| Compound | Space group | System | Method | Remark | Result |
|---|---|---|---|---|---|
| Ru3Ta electrode on amorphous Al2O3 | - | - | ML-r2SCAN | a learned potential made the glass | unrelaxed work of separation 2.0 J/m² |
| SrCdTi2O6 | C2/c, monoclinic | - | ML-r2SCAN | without LO-TO splitting | highest-frequency Γ mode without LO–TO splitting 831 cm-1 |
| a-AsSbS (atomic ratio As:Sb:S = 48:10:42) | - | - | ML-r²SCAN+D3 | a learned potential made the glass | estimated bandgap without tail states 1.7 eV |
| BaZrO3/YxBi1−xGaO3 (x = 0.5), pseudomorphic on PbHfO3(001) | - | - | an ML model of a dielectric-dependent hybrid+SOC | this method failed a lab check | band offset VBM(BaZrO3) − VBM(Y0.5Bi0.5GaO3) -1.1 eV |
| BaLaAl | Cmcm, orthorhombic | - | ML-r2SCAN | - | estimated VBM–CBM gap 0.0 eV |
| Th3MnGe6Pt8 | Aem2, orthorhombic | neutral missing Pt atom (V(Pt)), Pt-rich limit | ML-r2SCAN | - | defect formation enthalpy ΔH_f 1.1 eV |
| In0.625Al0.375As/Zn0.1875Cd0.6875Mg0.125S0.8125Se0.1875 on In0.25Al0.75Sb(001) | - | - | ML-HSE06+SOC | this method failed a lab check | band offset VBM(In0.625Al0.375As) − VBM(Zn0.1875Cd0.6875Mg0.125S0.8125Se0.1875) 1.0 eV |
| (001) Ca3Rh4Zr4 surface | Immm, orthorhombic | - | ML-r2SCAN | - | vacuum work function 2.7 eV |
| ScCu4In | F-43m, cubic | neutral missing Cu atom (V(Cu)), Cu-rich limit | ML-r2SCAN | - | defect formation enthalpy ΔH_f 1.2 eV |
| CdGeTe3 | R3m, rhombohedral | neutral missing Cd atom (V(Cd)), Cd-rich limit | ML-r2SCAN | - | defect formation enthalpy ΔH_f 1.3 eV |
| Y dissolved in Ta at 550 K | - | - | ML-r2SCAN | - | free energy of solute segregation to grain boundaries -1.0 eV |
| La2BN3 | P21/c, monoclinic | - | ML-r2SCAN | - | hole effective mass m_p* 1.8 mₑ |